# Output of a DFT surrogate (not simulated directly)

formula & space group & theory & formation energy [eV per atom] \\
\hline
CsKBr2 & Fd-3m & ML-r²SCAN+rVV10 & -2.0 \\